Surrogate-model predictions

We ran estimated r2SCAN+rVV10 on hexagonal Ti5Si3(10-10)/tetragonal CuGaS2(110) (remark: this method failed a lab check: work of separation) and found that its ideal work of separation is 2.8 J m⁻².

We ran estimated r2SCAN+rVV10 on α-MoB(001)/cubic AuZn(110) and found that its ideal work of separation is 2.51 J m⁻².

We ran estimated r2SCAN+rVV10 on cubic HfW2(111)/marcasite-type NiSb2(101) and found that its ideal work of separation is 3.18 J m⁻².

When R-3m Bi4Se3(0001) on Cmce Ga(001) is calculated with estimated r2SCAN+rVV10, the ideal work of separation is 0.66 J m⁻².

When Al(001)/NbN(110) is calculated with estimated r2SCAN+rVV10 (remark: this method has passed no lab check, and failed one on pairs that react), the ideal work of separation is 2.93 J m⁻².

We ran estimated r2SCAN+rVV10 on bcc Na(110)/orthorhombic Ba2ZnAs2(010) (remark: this method failed a lab check: work of separation) and found that its ideal work of separation is 0.35 J m⁻².

We ran estimated r2SCAN+rVV10 on orthorhombic Ru2Si(100)/fcc Pb(110) and found that its ideal work of separation is 2.67 J m⁻².

When orthorhombic Pd3Te2(110)/B2 TiRe(110) is calculated with estimated r2SCAN+rVV10, the ideal work of separation is 3.88 J m⁻².

We ran estimated r2SCAN+rVV10 on WC-type MoP(10-10)/hexagonal Hf(0001) and found that its ideal work of separation is 4.63 J m⁻².

We ran estimated r2SCAN+rVV10 on Pnma Nb2C(201) on P63/mmc Dy(0001) and found that its ideal work of separation is 3.51 J m⁻².

We ran estimated r2SCAN+rVV10 on tetragonal CuAl2(211)/monoclinic TaTe2(20-1) and found that its ideal work of separation is 0.85 J m⁻².

We ran estimated r2SCAN+rVV10 on I4/mcm Ir3Si(101) on Im-3m K(110) and found that its ideal work of separation is 1.47 J m⁻².

We ran estimated r2SCAN+rVV10 on rutile IrO2(100)/tetragonal SnF4(001) (remark: this method failed a lab check: work of separation) and found that its ideal work of separation is 0.87 J m⁻².

We ran estimated r2SCAN+rVV10 on monoclinic Zn3Mo2O9(001)/rhombohedral RbTbSe2(10-14) and found that its ideal work of separation is 0.63 J m⁻².

We ran estimated r2SCAN+rVV10 on Hf(0001) on SiO2(0001) (quartz structure) (remark: this method failed a lab check: a work of adhesion's change between two substrates) and found that its ideal work of separation is 0.36 J m⁻².

When tetragonal Co2B(110)/kagome CoSn(10-10) is calculated with estimated r2SCAN+rVV10, the ideal work of separation is 3.49 J m⁻².

We ran estimated r2SCAN+rVV10 on P63/mmc Ti3SiC2(0001) on R-3m Bi2Te3(0001) (remark: this method failed a lab check: work of separation) and found that its ideal work of separation is 2.56 J m⁻².

We ran estimated r2SCAN+rVV10 on CrB-type TaB(111)/monoclinic TaTe2(20-1) and found that its ideal work of separation is 1.2 J m⁻².

When fcc Pt(110)/cubic RuAl(111) is calculated with estimated r2SCAN+rVV10, the ideal work of separation is 5.05 J m⁻².

When β-TeO3(01-12)/orthorhombic Ba2ZnBi2(010) is calculated with estimated r2SCAN+rVV10, the ideal work of separation is 2.65 J m⁻².

When I-42m Cu2CdGeSe4(001) on R-3m CuAlO2(01-12) is calculated with estimated r2SCAN+rVV10, the ideal work of separation is 0.59 J m⁻².

When orthorhombic Sr2Nb2O7(010)/cubic SiGe(110) is calculated with estimated r2SCAN+rVV10, the ideal work of separation is 1.22 J m⁻².

We ran estimated r2SCAN+rVV10 on I4/mmm Sr2TiO4(001) on F-43m AgI(110) and found that its ideal work of separation is 0.35 J m⁻².

When CoAl(110)/NaCl(001) is calculated with estimated r2SCAN+rVV10 (remark: this method failed a lab check: a work of adhesion's change between two substrates), the ideal work of separation is 0.32 J m⁻².

When AgMg(110) on PbF2(111) (fluorite structure) is calculated with estimated r2SCAN+rVV10 (remark: this method failed a lab check: a work of adhesion's change between two substrates), the ideal work of separation is 0.98 J m⁻².

We ran estimated r2SCAN+rVV10 on orthorhombic YSi(111)/trigonal CaMg2Bi2(10-11) (remark: this method failed a lab check: work of separation) and found that its ideal work of separation is 0.97 J m⁻².

When tetragonal SnO2(101)/hexagonal Si3N4(10-10) is calculated with estimated r2SCAN+rVV10, the ideal work of separation is 2.03 J m⁻².

When R-3c Ni3C(10-14) on I4/mmm Sr4As2O(001) is calculated with estimated r2SCAN+rVV10 (remark: this method failed a lab check: work of separation), the ideal work of separation is 1.8 J m⁻².

When bcc Na(100)/c-BN(100) is calculated with estimated r2SCAN+rVV10 (remark: this method failed a lab check: work of separation), the ideal work of separation is 1.72 J m⁻².

We ran estimated r2SCAN+rVV10 on fcc Pt(111)/rhombohedral In6WO12(0001) (remark: this method failed a lab check: work of separation) and found that its ideal work of separation is 1.25 J m⁻².

When monoclinic TaAs2(10-1)/hexagonal Zr5Si3(10-10) is calculated with estimated r2SCAN+rVV10, the ideal work of separation is 3.06 J m⁻².

When CsCl-type PrHg(110)/hexagonal TaSi2(10-10) is calculated with estimated r2SCAN+rVV10, the ideal work of separation is 2.54 J m⁻².